{"formula": "Pd2Pt3Cu", "sg": "P31m", "xc": "ML-DFT (r2SCAN)", "cohesive energy [eV/atom]": 5.0}
{"formula": "tetragonal TbZr₂Rh₃", "sg": "P4/mmm", "xc": "ML-DFT (r2SCAN)", "width of hyperbolic range [eV]": 0.00}
{"formula": "P6₃/mmc Ru(101̄0) grown on I4̄2m Cu₂CdSiTe₄(001)", "xc": "ML-r2SCAN+rVV10", "shortest distance across [Å]": 2.5}
{"formula": "monoclinic PdSbAs₂", "sg": "C2/m", "xc": "ML-DFT (r2SCAN)", "colour CIELAB (L*)": 81}
{"formula": "NdAlBr4", "sg": "Pnna", "xc": "ML-r2SCAN + spin-orbit coupling", "conduction spin splitting coefficient α [eV Å]": 0.000}
{"formula": "monoclinic Ba₈GaN₂", "sg": "C2/m", "xc": "ML-r2SCAN+rVV10", "rms Fermi velocity [×10⁵ m/s]": 2.3}
{"formula": "hexagonal Sr₄Ni₂Bi₅", "sg": "P6/mmm", "xc": "ML-r2SCAN+rVV10", "estimated band gap with spin-orbit coupling [eV]": 0.0}
{"formula": "monoclinic CdF₄", "sg": "C2/m", "xc": "ML-hybrid DFT (HSE06)", "estimated least direct gap [eV]": 4.7}
{"formula": "triclinic Ba₂Ni₇Se₁₈", "sg": "P1̄", "xc": "ML-r2SCAN+U", "estimated least direct gap [eV]": 0.6}
{"formula": "orthorhombic Li₂Zr₃C₂₇", "sg": "Cmmm", "xc": "ML-DFT (r2SCAN)", "highest plasma frequency [eV]": 4.3}
{"formula": "Sc2MnO4", "sg": "P21/c", "xc": "ML-r2SCAN+U", "magnetic moment [μB per atom]": 0.00}
{"formula": "Sc4Au5", "sg": "I4/mmm", "xc": "ML-DFT (r2SCAN)", "interband ε2 (1 eV)": 25}
{"formula": "orthorhombic ZrIrGe₂", "sg": "Cmcm", "xc": "ML-DFT (r2SCAN)", "cohesive energy with spin-orbit coupling [eV/atom]": 5.5}
{"formula": "orthorhombic Sr₂Mg₅Zn₄", "sg": "Pmma", "xc": "ML-DFT (r2SCAN)", "elastic constant (C33) [GPa]": 64}
{"formula": "tetragonal KLi₃In₇P₃Se₈", "sg": "P4/mmm", "xc": "ML-r2SCAN+rVV10", "gap slope with pressure [meV/GPa]": 41}
{"formula": "cubic SrYCoBPd₁₁", "sg": "F4̄3m", "xc": "ML-DFT (r2SCAN)", "daylight through a 10 nm film [%]": 24}